Properties predicted by machine learning for real and hypothetical materials (not first-principles results)

ML-r2SCAN+U gives La2NiPdO6 (space group P21/c) an incompressibility of 168 GPa.

ML-r2SCAN+U gives Cu3CdO2 (space group #214) an incompressibility of 99 GPa.

ML-DFT (r2SCAN) gives Al2Zn2CuAs4Ru (space group #38) an incompressibility of 95 GPa.

ML-r2SCAN+U predicts that MgMn3I8 (space group #166) has an incompressibility of 13.2 GPa.